Surrogate-model predictions

When the Ga-on-Si substitution directly beside the Ag-on-Ge substitution in SiGe, ordered as zinc blende (the real alloy is random) is calculated with surrogate HSE06 (remark: shallow levels aren't counted), the 0/-1 thermodynamic level (from VBM) is 0.37 eV.
When Bi migration by the interstitial mechanism in SiO2 in P3221 (α-quartz, charge +1) is calculated with ML-predicted HSE06, the rate-limiting migration barrier is 0.48 eV.
When a Li interstitial paired with an extra, interstitial Si atom in β-Si3N4 in P63/m is calculated with ML-estimated HSE06, the complex binding energy with E_F at the valence band's top is -1.22 eV.
We ran ML-estimated r2SCAN on Pt migration by the interstitial mechanism in ZrSiO4 in I41/amd (zircon-type, charge +4) and found that its migration enthalpy is 1.42 eV.
When the first-neighbour pair formed by an extra Co atom between lattice sites and a single Fe interstitial in silicon is calculated with estimated HSE06, the neutral complex dissociation energy is 0.34 eV.
When a Ni atom at an interstitial site beside Li replacing a Ga atom in wurtzite GaN is calculated with ML-predicted HSE06, the complex binding energy for total charge 0 is 2.98 eV.
We ran ML-r2SCAN on N atom at an interstitial site with charge -1 in LiTaO3 (rhombohedral) and found that its migration enthalpy is 0.93 eV.
We ran ML-HSE06 on the As_W-O_i pair in 2H-WSe2 (remark: shallow levels aren't counted) and found that its transition level above valence band (+1/0) is 0.11 eV.